Output of a DFT surrogate for known or invented materials (not first-principles results):

Formula; Symmetry; Case; Method; Remark; Result
Sr3Au2IrY3; P-62m, hexagonal; -; ML-r2SCAN meta-GGA; -; estimated energy band gap 0.00 eV
(100) NiFe3 surface; P4/mmm, tetragonal; -; ML-RPBE; -; H adsorption energy (RPBE) -0.51 eV
SrLaAgTe2S; Cmcm; at 300 K; ML-r²SCAN+rVV10; -; lattice thermal conductivity κ_pure of isotopically pure material 1.47 W/(m K)
LaAu2Ga; Cmcm; -; ML-r²SCAN, from the Fermi surface; -; average plasma frequency 4.03 eV
InAg3F6; R-3, rhombohedral; -; ML-r²SCAN+rVV10; -; formation energy -1.82 eV atom⁻¹
AlAs/In0.1875Al0.8125P on GaP(001); -; -; ML-HSE06 + SOC; this method failed a lab check; VBO (first layer relative to the second layer) 0.51 eV
CuScCl3F3; P42/m, tetragonal; -; ML-r²SCAN+U; -; estimated energy band gap 0.79 eV
(102) SnCo2MgN4 surface; I-42m, tetragonal; -; ML-r2SCAN meta-GGA; -; ionization potential (IP) 4.65 eV
Ta8Sn; I4mm; -; ML-r2SCAN meta-GGA; -; plasma frequency ωp 3.92 eV
amorphous Si76Zr19P5 oxide; -; -; ML-r²SCAN with HSE06's shift; "a learned potential made the glass; this method failed a lab check"; estimated optical band gap Eg from the Tauc plot 6.07 eV
Zn2MnTa5; P-4m2, tetragonal; v_{Zn}^{0}, Zn-rich; ML-r2SCAN meta-GGA; -; formation energy E_f 2.59 eV
hexagonal MgTe(11-20) on a cubic MgSe(100) substrate; -; -; ML-r²SCAN+rVV10; this method failed a lab check; W_sep 0.34 J m⁻²